All values below are estimates from a machine-learned model of what the named method would give, not calculations or measurements. Some random noise has been added.

With ML-HSE06, the complex binding energy (sum of the two neutral formation energies minus that of the neutral pair) for an adsorbed Ni atom as a nearest neighbour of Al occupying one Te site in molybdenum ditelluride monolayer is 1.66 eV.
What does ML-r²SCAN give for the interface segregation energy of the Zn_Si substitutional defect at an interface site in the scandium/SiGe(110) stack (remark: an idealized interface)? about -1.0 eV.
Checked the ML-HSE06 pairing energy (positive means attraction) for neutral defects for the complex formed by Pt on a lattice site and the N interstitial in α-germanium and got 0.80 eV.
Evaluating the interface segregation energy (referenced to the dopant inside the semiconductor, negative if the best interface site attracts it) for B substituting for Ge at the strontium (fcc)/germanium(001) interface (remark: an idealized interface) with ML-r²SCAN gives -0.4 eV.
Applied to a pair made of a substitutional Na impurity at the Si site and a substitutional Ta impurity at the Si site (Na_Si–Ta_Si) in zinc-blende Si₀.₅Ge₀.₅ (alloy with ordered site occupancy), ML-HSE06 gives the association energy for neutral pair from neutral constituents (positive if bound) as 1.5 eV.
Density functional theory with ML-HSE06 puts the binding energy (energy released when two neutral defects form a neutral pair) for the N adatom immediately neighbouring one N atom in place of a host Se atom in tungsten diselenide monolayer at 1.43 eV.
Our ML-HSE06 estimate of the pair binding strength (energy by which the neutral pair lies below its separate neutral constituents) for Fe occupying one Mo site and substitutional Re on the Mo site in adjacent positions in the molybdenum disulfide monolayer lattice is 0.88 eV.
The ML-r²SCAN number for the interfacial work of separation (both surfaces relaxed, impurity retained by the one that binds it more strongly) of a layer of titanium nitride (001) on a substrate of nickel germanide (210) with H at 11.0 atoms per nm² sandwiched between them (remark: not checked against measurements) is 0.21 J/m².
Q: What is the ML-r²SCAN segregation energy (dopant energy at the best interface site minus that inside the semiconductor) for Zn on the Si sublattice at the plane of contact between hafnium nitride and silicon(001) (remark: an idealized interface)? A: -1.50 eV.
ML-r²SCAN predicts the interfacial dopant segregation energy for B on the Si sublattice at the boundary between silicon(111) and a film of titanium diboride (remark: an idealized interface) to be -0.2 eV.
For an interface between nickel monosilicide (MnP type) and germanium(110) containing the Zn_i defect (remark: an idealized interface), the interfacial segregation energy at the ML-r²SCAN level of theory is -2.2 eV.
Next is interstitial O held at a vacancy with three Zn on neighbouring lattice sites in Si-I, where ML-HSE06 puts the interstitial binding energy (relative to the existing neutral cluster and a distant neutral interstitial, positive if bound) at 2.5 eV.
